ML estimates (not calculations)

ML-DFT (r2SCAN) run on Zr₃Co₄B₆Rh₂ [I4/mmm] finished: formation energy per atom = -0.67 eV/atom
ML-r2SCAN with HSE06 band edges run on O-terminated diamond(100)/RuGa interface (remark: this method failed a lab check) finished: φBn = 3.55 eV